Please note that all values here are machine-learned estimates of the indicated method's results, not actual calculations or measurements. Some random noise has been added.

The interfacial work of separation (both surfaces relaxed, impurity retained by the one that binds it more strongly) that ML-predicted r2SCAN assigns to the Au(001)-on-CrB-type TaB(101) interface carrying 1 ML of O (remark: not checked against measurements) is 0.2 J/m².
Modelling an extra S atom between lattice sites located at the Si(111)/CrGe boundary (remark: an idealized interface) with ML-predicted r2SCAN, one finds that the segregation energy (minimum dopant energy over interface sites minus its energy within the semiconductor) is about -3.0 eV.
The table lists the ML-predicted r2SCAN segregation energy (best interface site versus semiconductor bulk, negative values favour pile-up) for the Sn-on-Si substitution at the interface between TiAl2 and Si(110) (remark: an idealized interface) as -0.5 eV.
The ML-predicted r2SCAN data give the interfacial segregation energy (energy at the preferred interface site, taking the semiconductor interior as zero) for a single Ru interstitial at the interface of Si(110) with an overlayer of YCu5 (remark: an idealized interface) as about -2.81 eV.
This section concerns the Mn interstitial located at the Si(111)/IrGa (relaxed from COD 1523837) boundary (remark: an idealized interface), whose dopant segregation energy (best interface site relative to the semiconductor interior, negative if the interface is preferred) in ML-predicted r2SCAN is -2.2 eV.
Entry for the GeNV complex in silicon: ML-predicted HSE06 total neutral-cluster binding energy = 3.0 eV.
The predicted association energy (energy released on pairing, with all species neutral) for a defect pair in SiGe with substitutional In on the Ge site next to the Ru_Ge substitutional defect, using ML-predicted HSE06, is 0.4 eV.
If you need the relaxed separation energy per unit area for a film of Cr(110) on HfO2(-111) (baddeleyite structure) with 12.6 atoms/nm² of O at the interface (remark: not checked against measurements), ML-predicted r2SCAN gives about 0.8 J/m².
